compound  symmetry  system  theory  remark  result
Cs6Li5P3F24  Fm-3m  -  ML-r2SCAN meta-GGA  -  electron effective mass 4.7 m0
lithium niobate-type LiTaO3 (11−20)/Y (0001) interface  -  -  ML-r²SCAN+rVV10 with HSE06 band edges  -  ΦBn 0.74 eV
MnP-type NiGe (011)/Co (0001) interface  -  -  ML-r²SCAN+rVV10  this method failed a lab check  ideal work of separation 2.88 J m⁻²
Cd4P2Se3  P2221  -  ML-r2SCAN meta-GGA  -  enthalpy of formation -0.48 eV atom⁻¹
CaTbCoCu3Pt6  P4/mmm  -  ML-r2SCAN meta-GGA  -  modulus of rigidity (G) 62 GPa
WAs4O13  P-1  -  ML-HSE06 hybrid DFT  -  predicted energy gap 3.62 eV
Sc2TiAl9Pd12  P2_1/m  (001) surface  ML-r2SCAN meta-GGA  -  workfunction 4.44 eV
amorphous Zn76B24 oxynitride with 37% N  -  -  ML-r2SCAN meta-GGA  a learned potential made the glass  low-frequency dielectric constant 11.5
CaTa3(OH)3S4·3H2O  P-3  -  ML-HSE06 hybrid DFT  -  predicted energy gap 2.83 eV
Ta2Se/PtS2 monolayer  -  -  ML-r²SCAN+rVV10  -  energy per unit area to separate the interface into unrelaxed slabs 0.38 J m⁻²
rhombohedral LaAlO3 (0001) on a cubic KMgF3 (100) substrate  -  -  ML-r²SCAN+rVV10  this method failed a lab check  ideal work of separation 1.08 J m⁻²
amorphous SiO2–HfO2 dielectric stack incorporating a layer of Sc–La–O with cation fractions of 75% Sc and 25% La  -  -  ML-r2SCAN meta-GGA  a learned potential made the glass; this method failed a lab check; the HfO2 is largely crystalline  shift in threshold voltage -0.282 V